Task: estimate the ML-r²SCAN result for BaGeRuSe2O3 (Pna2_1, orthorhombic).
Answer: max. thickness-mode k² 0.8 %

Task: estimate the ML-r²SCAN result for SrLaIn2Au4 (R-3m, rhombohedral).
Answer: Young's modulus E 52 GPa

Task: estimate the ML-r2SCAN+U result for Sc2RuS6 (P4_2/mnm, tetragonal).
Answer: magnetic polarization J 0.01 T

Q: What does ML-r2SCAN+U shifted to the HSE06 gap give for BaNiWO6 (C2, monoclinic)?
A: The νd is 9.

Q: What does ML-r²SCAN give for BaGa2O(BO3)2 (R32, rhombohedral)?
A: The frequency ω of the strongest infrared-active mode is 1248 cm⁻¹.

Q: What does ML-r2SCAN+U give for SrCe2O4 (Pnma, orthorhombic) (at 300 K)?
A: The phononic part of the thermal conductivity is 2.2 W/mK.

Q: What does ML-r2SCAN+rVV10 give for B14H9CuN6S (Ama2, orthorhombic)?
A: The valence-band density-of-states effective mass is 5 mₑ.

Task: estimate the ML-r²SCAN result for HfSnF6 (C2/m).
Answer: longitudinal speed of sound 2.9 km s⁻¹